formula, space group, case, theory, remark, result
gallium sesquioxide, C2/m, Sr-on-Ga substitution, ML-DFT-HSE06, further charges may be stable, transition level above valence band (0/-1) 0.9 eV
SeTe₂Zn₃, Cc, "Al-on-Zn substitution, growth conditions giving the lowest defect formation energy", ML-r2SCAN+rVV10 with HSE06 band edges, further charges may be stable, formation energy with Fermi level in mid gap 0.3 eV
Ge(110) with a PtSb overlayer, -, -, ML-DFT-r2SCAN, -, interface energy 0.4 J/m²
Nb3Ge2, P4/mbm, (211) surface, ML-r2SCAN+rVV10, -, surface energy 2.0 J/m2